# Predictions of a model fitted to DFT for possibly hypothetical materials (not first-principles results)

Task: estimate the ML-DFT (r2SCAN) result for hexagonal Sc7Ta3Si3As6 in P6_3mc, hexagonal.
Answer: largest phonon frequency in the Brillouin zone 377 cm^-1

Task: estimate the ML-r2SCAN+U result for hexagonal Hf3SnO8 in P6_3mc, hexagonal.
Answer: largest phonon frequency in the Brillouin zone 762 cm^-1

Q: What does ML-DFT (r2SCAN) give for monoclinic Tl3V2Cr6RhO24 in P2_1, monoclinic?
A: The largest phonon frequency in the Brillouin zone is 1006 cm^-1.

Task: estimate the ML-r2SCAN+U result for monoclinic Li4Mg2MnV3Sn2O12 in C2/m, monoclinic.
Answer: largest phonon frequency in the Brillouin zone 697 cm^-1

Q: What does ML-DFT (r2SCAN) give for monoclinic Sr2Y3Cu3Os3O14 in C2/m, monoclinic?
A: The largest phonon frequency in the Brillouin zone is 811 cm^-1.

Q: What does ML-r2SCAN+U give for hexagonal Ba3CaCo2O9 in P6_3/mmc, hexagonal?
A: The largest phonon frequency in the Brillouin zone is 759 cm^-1.

Task: estimate the ML-DFT (r2SCAN) result for MgZnSnO4 in Imma.
Answer: largest phonon frequency in the Brillouin zone 693 cm^-1

Q: What does ML-r2SCAN+rVV10 give for monoclinic Ba2Sr4Sb3Br3 in Cc, monoclinic?
A: The largest phonon frequency in the Brillouin zone is 173 cm^-1.

Q: What does ML-DFT (r2SCAN) give for La3CdAlS7 in P63?
A: The largest phonon frequency in the Brillouin zone is 486 cm^-1.

Task: estimate the ML-r2SCAN+U result for monoclinic Sr4TmV2Cr3O16 in P2_1, monoclinic.
Answer: largest phonon frequency in the Brillouin zone 854 cm^-1

Task: estimate the ML-DFT (r2SCAN) result for CsAgF2 in C2/c.
Answer: largest phonon frequency in the Brillouin zone 398 cm^-1

Q: What does ML-r2SCAN+rVV10 give for monoclinic Mn2RhS6 in C2/m, monoclinic?
A: The largest phonon frequency in the Brillouin zone is 377 cm^-1.

Q: What does ML-DFT (r2SCAN) give for monoclinic CaTi3RuSeO12 in P2_1, monoclinic?
A: The largest phonon frequency in the Brillouin zone is 862 cm^-1.

Q: What does ML-DFT (r2SCAN) give for rhombohedral CaSi(BO3)2 in R-3, rhombohedral?
A: The largest phonon frequency in the Brillouin zone is 1441 cm^-1.

Task: estimate the ML-DFT (r2SCAN) result for Ca3ZrTi10Sn3O31 in Pna21.
Answer: largest phonon frequency in the Brillouin zone 863 cm^-1

Task: estimate the ML-DFT (r2SCAN) result for orthorhombic SrBi2O4 in Pnma, orthorhombic.
Answer: largest phonon frequency in the Brillouin zone 619 cm^-1

Task: estimate the ML-r2SCAN+rVV10 result for monoclinic PtHfS4 in C2/m, monoclinic.
Answer: largest phonon frequency in the Brillouin zone 361 cm^-1

Task: estimate the ML-r2SCAN+U result for trigonal CsFe3(SeO3)2I6 in P-3m1, trigonal.
Answer: largest phonon frequency in the Brillouin zone 818 cm^-1

Task: estimate the ML-r2SCAN+U result for rhombohedral Ni3SeO6 in R3, rhombohedral.
Answer: largest phonon frequency in the Brillouin zone 699 cm^-1

Task: estimate the ML-DFT (r2SCAN) result for rhombohedral Li7Nb2Sb2IrO15 in R3, rhombohedral.
Answer: largest phonon frequency in the Brillouin zone 829 cm^-1

Q: What does ML-DFT (r2SCAN) give for monoclinic Ga2SiN3 in C2/m, monoclinic?
A: The largest phonon frequency in the Brillouin zone is 971 cm^-1.

Q: What does ML-r2SCAN+rVV10 give for orthorhombic Sr3Ta4 in Ibca, orthorhombic?
A: The largest phonon frequency in the Brillouin zone is 193 cm^-1.

Task: estimate the ML-DFT (r2SCAN) result for tetragonal Al2GeS4 in I-4, tetragonal.
Answer: largest phonon frequency in the Brillouin zone 497 cm^-1

Q: What does ML-DFT (r2SCAN) give for hexagonal ZrCu2 in P6/mmm, hexagonal?
A: The largest phonon frequency in the Brillouin zone is 253 cm^-1.

Task: estimate the ML-r2SCAN+rVV10 result for monoclinic Ag2CdSiTe3Se in Cm, monoclinic.
Answer: largest phonon frequency in the Brillouin zone 402 cm^-1

Q: What does ML-DFT (r2SCAN) give for CdCuO2 in P3m1?
A: The largest phonon frequency in the Brillouin zone is 579 cm^-1.

Task: estimate the ML-DFT (r2SCAN) result for orthorhombic Hf2TiTe in Immm, orthorhombic.
Answer: largest phonon frequency in the Brillouin zone 254 cm^-1

Task: estimate the ML-r2SCAN+rVV10 result for orthorhombic C4H7ClN2Ag2O4S in Imma, orthorhombic.
Answer: largest phonon frequency in the Brillouin zone 3548 cm^-1

Task: estimate the ML-r2SCAN+rVV10 result for triclinic Sn3Te4 in P-1, triclinic.
Answer: largest phonon frequency in the Brillouin zone 158 cm^-1

Q: What does ML-r2SCAN+U give for Ca2CoTiO6 in P21/c?
A: The largest phonon frequency in the Brillouin zone is 778 cm^-1.

Task: estimate the ML-r2SCAN+rVV10 result for Tl3PmS3 in R-3m.
Answer: largest phonon frequency in the Brillouin zone 274 cm^-1

Q: What does ML-DFT (r2SCAN) give for TlNdSe2O8 in P1?
A: The largest phonon frequency in the Brillouin zone is 943 cm^-1.